Estimates from a network trained on simulations for possibly hypothetical materials (not first-principles results)

When CuAgC2SeSN2 [Pc] is calculated with ML-HSE06, the optical dielectric constant is 4.22. We ran ML-r2SCAN on hexagonal K$_3$O$_9$Sb$_7$Te$_3$ [P6$_3$, no. 173] and found that its electronic part of the relative permittivity at the r²SCAN level is 5.38. We ran ML-r2SCAN on Tl5SrTiNbSe8 [P21212] and found that its electronic part of the relative permittivity at the r²SCAN level is 7.27. We ran ML-HSE06 on zinc-blende SiSn and found that its optical dielectric constant is 13.5. We ran ML-HSE06 on triclinic AlLiO$_8$SSe [P$\bar{1}$, no. 2] and found that its optical dielectric constant is 2.60. We ran ML-r2SCAN on orthorhombic GePbSe$_2$ [Pmc2$_1$, no. 26] and found that its electronic part of the relative permittivity at the r²SCAN level is 14.0. We ran ML-HSE06 on monoclinic CrO$_6$SbY [Cc, no. 9] and found that its optical dielectric constant is 4.39. We ran ML-r²SCANh on triclinic CaTe$_3$Y [P$\bar{1}$, no. 2] and found that its optical dielectric constant is 7.50.